Approximate values from a learned model for materials that may not exist.

We ran ML-DFT (r2SCAN) on ZrBeHg14Bi (space group F-43m, cubic) and found that its K0 is 38.8 GPa. When Zr3Al2 (space group P4_2/mnm, tetragonal) is calculated with ML-DFT (r2SCAN), the K0 is 110 GPa. We ran ML-r²SCAN+rVV10 on Zn2InBi5 (space group Cm, monoclinic) and found that its K0 is 40.2 GPa. We ran ML-DFT (r2SCAN) on YScNb2O8 (space group C2/m, monoclinic) and found that its K0 is 137 GPa. When Ca3In2GaF15 (space group Pm, monoclinic) is calculated with ML-r²SCAN+rVV10, the K0 is 76 GPa. When SrLa5Y2Te7As (space group P4/mmm, tetragonal) is calculated with ML-r²SCAN+rVV10, the K0 is 60 GPa. When MgMnSiO4 (space group Pnma) is calculated with ML-DFT (r2SCAN), the K0 is 127 GPa. When ScCo4Ga3 (space group P4/mmm) is calculated with ML-DFT (r2SCAN), the K0 is 147 GPa.